# Approximate values from a learned model

ML-r2SCAN run on BABF (BaAl(BO₃)F₂) in P6̄2c, (101̄1) facet finished: surface energy = 0.87 J/m²
ML-r²SCAN+rVV10 run on MoN₂Ta in P2/m, (111) facet finished: surface energy = 2.15 J/m²
ML-r²SCAN+rVV10 run on PC9 in P21/c, (10-1) surface finished: surface energy = 0.77 J/m²
ML-r²SCAN+rVV10 run on Am₄In₂O in I4/mmm, (112) facet finished: surface energy = 0.94 J/m²